compound	theory	remark	conduction band offset (Cd$_{0.625}$Mg$_{0.375}$Se relative to In$_{0.875}$Al$_{0.125}$As$_{0.5}$P$_{0.5}$) [eV]
junction between In$_{0.875}$Al$_{0.125}$As$_{0.5}$P$_{0.5}$ and CdMgSe (Cd fraction 0.625), coherently strained to (001)-oriented GaSb	ML-HSE06 + SOC	this method failed a lab check	0.27